Estimated by a model fitted to DFT

[surrogate r2SCAN] α-quartz SiO2, Sb on interstitial sites in charge state +5: migration barrier = 1.3 eV
[ML-estimated r2SCAN] bcc W, vacancy-assisted Ge on W sites (with V_W): long-range migration barrier = 2.19 eV